Crystal	Space group	Method	Predicted bandgap [eV]
BaGaBO4	I-4	ML-HSEsol	5.77
NaZrBr	R-3m	ML-HSE06+D3	0.00
In5P3S3	Cm	ML-HSEsol	1.72
La2CuZrO6	I-4m2	ML-HSE	2.98
NaLi6SbO6	R-3m	ML-HSE	5.08
Mn14FeNi2Bi7Sb8	P-6m2	ML-HSE	0.00
ScRh3Pa	C2/m	ML-HSE	0.00
Ga3Si3At8	I-42d	ML-GW (G₀W₀@r²SCAN)	1.74
C7F5N5	P21/m	ML-HSE	4.58
Rb3Eu(AlO3)2	Pnnm	ML-HSE	3.21
IrBrCl	P-42m	ML-HSE	1.98
SiCuF5	P21/c	ML-HSE	3.86